Machine-learning estimates for materials that may not exist.

Compound	Symmetry	Theory	Cohesion energy [eV per atom]
monoclinic GaZr2KSiTe2	Cm, monoclinic	ML-r²SCAN+rVV10	4.57
monoclinic AlBaNaF6	Cm, monoclinic	ML-DFT-r2SCAN	5.17
tetragonal MnCCl6	P4_2/m, tetragonal	ML-DFT-r2SCAN	3.04
MnFeBeN3	Cmc21	ML-DFT-r2SCAN	4.85
ZrSc3Ti4Al7Au24	Cm	ML-DFT-r2SCAN	4.23
hexagonal TiYbHO2	P6_3/mmc, hexagonal	ML-DFT-r2SCAN	5.35
trigonal K2Ge3Te2O13	P-3, trigonal	ML-DFT-r2SCAN	4.35
tetragonal Bi7Ba2O6C4	I4/mmm, tetragonal	ML-DFT-r2SCAN	4.54
monoclinic BeNb2S5	C2/m, monoclinic	ML-DFT-r2SCAN	5.11
rhombohedral Zn3Pt9B	R3m, rhombohedral	ML-DFT-r2SCAN	5.11
rhombohedral TlNa2SbBr6	R3, rhombohedral	ML-r²SCAN+rVV10	2.80
orthorhombic Ti8NiSr18O36	Fmmm, orthorhombic	ML-DFT-r2SCAN	6.02
monoclinic Hf5LaN6	C2/m, monoclinic	ML-DFT-r2SCAN	7.25
MgSi2Se5	C2/m	ML-r²SCAN+rVV10	3.82
monoclinic NiCu2Te3	P2/m, monoclinic	ML-DFT-r2SCAN	3.30
AcInN2	I-42d	ML-DFT-r2SCAN	4.54